Machine-learning estimates for possibly hypothetical materials (not calculations).

With ML-r2SCAN meta-GGA, we obtain for amorphous SiO2/HfO2 with a mixed-oxide dipole layer (75% W, 25% Ag) (remark: a learned potential made the glass; this method failed a lab check; the HfO2 is largely crystalline) a change in threshold voltage of -0.52 V.
With ML-r2SCAN meta-GGA, we obtain for an amorphous SiO2/HfO2 gate stack with 3.6×10¹⁴ cations/cm² in its 50% Ca–50% Ti oxide dipole layer (remark: a learned potential made the glass; this method failed a lab check; the HfO2 is largely crystalline) a change in threshold voltage of -0.44 V.
With ML-r2SCAN meta-GGA, we obtain for amorphous SiO2/HfO2 with a mixed-oxide dipole layer (50% Ra, 50% La) (remark: a learned potential made the glass; this method failed a lab check; the HfO2 is largely crystalline) a change in threshold voltage of -0.92 V.
Calculations on amorphous SiO2/HfO2 with a mixed-oxide dipole layer (50% Gd, 50% Ti) with ML-r2SCAN meta-GGA (remark: a learned potential made the glass; this method failed a lab check; the HfO2 is largely crystalline) yield a change in threshold voltage of -0.22 V.
With ML-r2SCAN meta-GGA, we obtain for an amorphous SiO2/HfO2 gate stack with 10.9×10¹⁴ cations/cm² in its 50% Lu–50% Zr oxide dipole layer (remark: a learned potential made the glass; this method failed a lab check; the HfO2 is largely crystalline) a change in threshold voltage of -0.14 V.
Calculations on amorphous SiO2/HfO2 with a mixed-oxide dipole layer (50% Al, 50% Ho) with ML-r2SCAN meta-GGA (remark: a learned potential made the glass; this method failed a lab check; the HfO2 is largely crystalline) yield a change in threshold voltage of -0.15 V.
Calculations on amorphous SiO2/HfO2 with a mixed-oxide dipole layer (75% Ag, 25% V) with ML-r2SCAN meta-GGA (remark: a learned potential made the glass; this method failed a lab check; the HfO2 is largely crystalline) yield a change in threshold voltage of -0.84 V.
Calculations on amorphous SiO2/HfO2 with a mixed-oxide dipole layer (75% Sr, 25% Ag) with ML-r2SCAN meta-GGA (remark: a learned potential made the glass; this method failed a lab check; the HfO2 is largely crystalline) yield a change in threshold voltage of -1.25 V.
With ML-r2SCAN meta-GGA, we obtain for amorphous SiO2/HfO2 with a mixed-oxide dipole layer (75% Sr, 25% Nd) (remark: a learned potential made the glass; this method failed a lab check; the HfO2 is largely crystalline) a change in threshold voltage of -1.04 V.
Calculations on amorphous SiO2/HfO2 with a mixed-oxide dipole layer (75% V, 25% Eu) with ML-r2SCAN meta-GGA (remark: a learned potential made the glass; this method failed a lab check; the HfO2 is largely crystalline) yield a change in threshold voltage of -0.26 V.
Calculations on the a-SiO2/a-HfO2 interface with PoO_x interlayer (Po dose 3.6×10¹⁴ cm⁻²) with ML-r2SCAN meta-GGA (remark: a learned potential made the glass; this method failed a lab check; the HfO2 is largely crystalline) yield a change in threshold voltage of -0.84 V.
With ML-r2SCAN meta-GGA, we obtain for amorphous SiO2/HfO2 with a mixed-oxide dipole layer (50% Na, 50% Gd) (remark: a learned potential made the glass; this method failed a lab check; the HfO2 is largely crystalline) a change in threshold voltage of -1.10 V.
With ML-r2SCAN meta-GGA, we obtain for an amorphous SiO2/HfO2 gate stack with 3.6×10¹⁴ cations/cm² in its 50% Ca–50% Ce oxide dipole layer (remark: a learned potential made the glass; this method failed a lab check; the HfO2 is largely crystalline) a change in threshold voltage of -0.63 V.
Calculations on amorphous SiO2/HfO2 with an oxide layer of 75% Ba and 25% Ac with ML-r2SCAN meta-GGA (remark: a learned potential made the glass; this method failed a lab check; the HfO2 is largely crystalline) yield a change in threshold voltage of -1.19 V.
With ML-r2SCAN meta-GGA, we obtain for amorphous SiO2/HfO2 with a mixed-oxide dipole layer (75% Ag, 25% Ce) (remark: a learned potential made the glass; this method failed a lab check; the HfO2 is largely crystalline) a change in threshold voltage of -0.78 V.
With ML-r2SCAN meta-GGA, we obtain for amorphous SiO2/HfO2 with a mixed-oxide dipole layer (75% In, 25% Ba) (remark: a learned potential made the glass; this method failed a lab check; the HfO2 is largely crystalline) a change in threshold voltage of -0.60 V.
With ML-r2SCAN meta-GGA, we obtain for amorphous SiO2/HfO2 with a mixed-oxide dipole layer (50% Ge, 50% Ra) (remark: a learned potential made the glass; this method failed a lab check; the HfO2 is largely crystalline) a change in threshold voltage of -0.78 V.
With ML-r2SCAN meta-GGA, we obtain for amorphous SiO2/HfO2 with a mixed-oxide dipole layer (50% Tc, 50% Ho) (remark: a learned potential made the glass; this method failed a lab check; the HfO2 is largely crystalline) a change in threshold voltage of -0.25 V.
With ML-r2SCAN meta-GGA, we obtain for amorphous SiO2/HfO2 with a mixed-oxide dipole layer (75% Eu, 25% Sr) (remark: a learned potential made the glass; this method failed a lab check; the HfO2 is largely crystalline) a change in threshold voltage of -0.62 V.
With ML-r2SCAN meta-GGA, we obtain for amorphous SiO2/HfO2 with an oxide layer of 75% Th and 25% Zr (remark: a learned potential made the glass; this method failed a lab check; the HfO2 is largely crystalline) a change in threshold voltage of -0.33 V.
Calculations on an amorphous SiO2/HfO2 gate stack with 10.9×10¹⁴ cations/cm² in its 50% Ge–50% Tl oxide dipole layer with ML-r2SCAN meta-GGA (remark: a learned potential made the glass; this method failed a lab check; the HfO2 is largely crystalline) yield a change in threshold voltage of -0.81 V.
With ML-r2SCAN meta-GGA, we obtain for amorphous SiO2/HfO2 with an oxide layer of V (remark: a learned potential made the glass; this method failed a lab check; the HfO2 is largely crystalline) a change in threshold voltage of -0.23 V.
With ML-r2SCAN meta-GGA, we obtain for amorphous SiO2/HfO2 with a mixed-oxide dipole layer (75% Al, 25% B) (remark: a learned potential made the glass; this method failed a lab check; the HfO2 is largely crystalline) a change in threshold voltage of 0.14 V.